{"compound": "FeCu2Rh", "space_group": "P4/mmm", "system": "neutral Fe vacancy, Fe-rich", "method": "ML-DFT-r2SCAN", "defect formation energy [eV]": 1.35}
{"compound": "LaOs2Mg2", "space_group": "I4/mmm", "system": "neutral Mg vacancy, Mg-rich", "method": "ML-DFT-r2SCAN", "defect formation energy [eV]": 1.63}
{"compound": "Ca8ZnCd3As4Te6", "space_group": "Pm", "system": "neutral Te vacancy, Te-rich", "method": "ML-r2SCAN+rVV10", "defect formation energy [eV]": 4.23}
{"compound": "Co2HgSnTe2S2", "space_group": "C2, No. 5", "system": "neutral vacancy on the tellurium sublattice (V_Te), at the Te-rich extreme", "method": "ML-DFT-r2SCAN", "defect formation energy [eV]": 1.47}
{"compound": "AgAl2TeO6", "space_group": "C2/c, No. 15", "system": "neutral vacancy on the silver sublattice (V_Ag), at the Ag-rich extreme", "method": "ML-DFT-r2SCAN", "defect formation energy [eV]": 0.33}
{"compound": "Nb6Co4Si10P3C3", "space_group": "Pm", "system": "neutral P vacancy, P-rich", "method": "ML-DFT-r2SCAN", "defect formation energy [eV]": 2.21}
{"compound": "Nd2AlMoO6", "space_group": "P2_1/c, No. 14", "system": "neutral vacancy on the oxygen sublattice (V_O), at the O-rich extreme", "method": "ML-DFT-r2SCAN", "defect formation energy [eV]": 6.10}
{"compound": "ScInO4", "space_group": "C2/c, No. 15", "system": "neutral vacancy on the indium sublattice (V_In), at the In-rich extreme", "method": "ML-DFT-r2SCAN", "defect formation energy [eV]": 7.15}
{"compound": "CaAl7B2N3O10", "space_group": "P1", "system": "neutral Al vacancy, Al-rich", "method": "ML-DFT-r2SCAN", "defect formation energy [eV]": 10.08}
{"compound": "Zn3SeS2", "space_group": "P3m1, No. 156", "system": "neutral vacancy on the zinc sublattice (V_Zn), at the Zn-rich extreme", "method": "ML-r2SCAN+rVV10", "defect formation energy [eV]": 3.80}
{"compound": "SrCo2In", "space_group": "Pmma, No. 51", "system": "neutral vacancy on the cobalt sublattice (V_Co), at the Co-rich extreme", "method": "ML-DFT-r2SCAN", "defect formation energy [eV]": 0.74}
{"compound": "CrCo4Ga3", "space_group": "P4/mmm", "system": "neutral Cr vacancy, Cr-rich", "method": "ML-DFT-r2SCAN", "defect formation energy [eV]": 1.08}
{"compound": "Mg5Te4Se", "space_group": "P3m1", "system": "neutral Mg vacancy, Mg-rich", "method": "ML-r2SCAN+rVV10", "defect formation energy [eV]": 4.24}
{"compound": "LaScSe", "space_group": "P4/nmm, No. 129", "system": "neutral vacancy on the lanthanum sublattice (V_La), at the La-rich extreme", "method": "ML-DFT-r2SCAN", "defect formation energy [eV]": 1.79}
{"compound": "Nb4As5", "space_group": "I4/m, No. 87", "system": "neutral vacancy on the niobium sublattice (V_Nb), at the Nb-rich extreme", "method": "ML-DFT-r2SCAN", "defect formation energy [eV]": 2.70}
{"compound": "Hf3SbS8", "space_group": "R-3m, No. 166", "system": "neutral vacancy on the antimony sublattice (V_Sb), at the Sb-rich extreme", "method": "ML-DFT-r2SCAN", "defect formation energy [eV]": 2.68}
{"compound": "Sr5As2S2", "space_group": "P2_1/c, No. 14", "system": "neutral vacancy on the arsenic sublattice (V_As), at the As-rich extreme", "method": "ML-r2SCAN+rVV10", "defect formation energy [eV]": 3.73}
{"compound": "Li5Al4BS10", "space_group": "P-1, No. 2", "system": "neutral vacancy on the boron sublattice (V_B), at the B-rich extreme", "method": "ML-DFT-r2SCAN", "defect formation energy [eV]": 3.54}
{"compound": "Al2TeSe4", "space_group": "I4/m, No. 87", "system": "neutral vacancy on the tellurium sublattice (V_Te), at the Te-rich extreme", "method": "ML-r2SCAN+rVV10", "defect formation energy [eV]": 1.66}
{"compound": "LaNi2Zn2", "space_group": "P4/mmm, No. 123", "system": "neutral vacancy on the lanthanum sublattice (V_La), at the La-rich extreme", "method": "ML-DFT-r2SCAN", "defect formation energy [eV]": 3.61}
{"compound": "dysprosium nickel borocarbide (DyNi2B2C)", "space_group": "I4/mmm, No. 139", "system": "neutral vacancy on the nickel sublattice (V_Ni), at the Ni-rich extreme", "method": "ML-DFT-r2SCAN", "defect formation energy [eV]": 1.77}
{"compound": "Ag2HgGeTeSe3", "space_group": "P1, No. 1", "system": "neutral vacancy on the silver sublattice (V_Ag), at the Ag-rich extreme", "method": "ML-DFT-r2SCAN", "defect formation energy [eV]": 0.43}
{"compound": "ScIr3Si7", "space_group": "R-3c, No. 167", "system": "neutral vacancy on the silicon sublattice (V_Si), at the Si-rich extreme", "method": "ML-DFT-r2SCAN", "defect formation energy [eV]": 1.70}
{"compound": "RbBe2(GaO3)F2", "space_group": "R-3c", "system": "neutral O vacancy, O-rich", "method": "ML-DFT-r2SCAN", "defect formation energy [eV]": 5.97}
{"compound": "EuHf(PO4)2", "space_group": "C2/m, No. 12", "system": "neutral vacancy on the oxygen sublattice (V_O), at the O-rich extreme", "method": "ML-DFT-r2SCAN", "defect formation energy [eV]": 4.61}
{"compound": "ScO", "space_group": "P63/mmc", "system": "neutral Sc vacancy, Sc-rich", "method": "ML-r2SCAN+rVV10", "defect formation energy [eV]": 1.88}
{"compound": "Y2Mo4O15", "space_group": "P2_1/c, No. 14", "system": "neutral vacancy on the oxygen sublattice (V_O), at the O-rich extreme", "method": "ML-DFT-r2SCAN", "defect formation energy [eV]": 4.30}
{"compound": "Tb2Ni6GaAl9", "space_group": "P6/mmm, No. 191", "system": "neutral vacancy on the gallium sublattice (V_Ga), at the Ga-rich extreme", "method": "ML-DFT-r2SCAN", "defect formation energy [eV]": 1.95}
{"compound": "Ac2CuMnSe5", "space_group": "Cmc2_1, No. 36", "system": "neutral vacancy on the selenium sublattice (V_Se), at the Se-rich extreme", "method": "ML-DFT-r2SCAN", "defect formation energy [eV]": 1.13}
{"compound": "Y4CuTe4", "space_group": "Pnma, No. 62", "system": "neutral vacancy on the tellurium sublattice (V_Te), at the Te-rich extreme", "method": "ML-DFT-r2SCAN", "defect formation energy [eV]": 3.97}
{"compound": "Ba3Cu2O5", "space_group": "Immm, No. 71", "system": "neutral vacancy on the oxygen sublattice (V_O), at the O-rich extreme", "method": "ML-DFT-r2SCAN", "defect formation energy [eV]": 2.01}
{"compound": "HfV2Zn2N6", "space_group": "P-6, No. 174", "system": "neutral vacancy on the nitrogen sublattice (v_N), at the N-rich extreme", "method": "ML-DFT-r2SCAN", "defect formation energy [eV]": 1.49}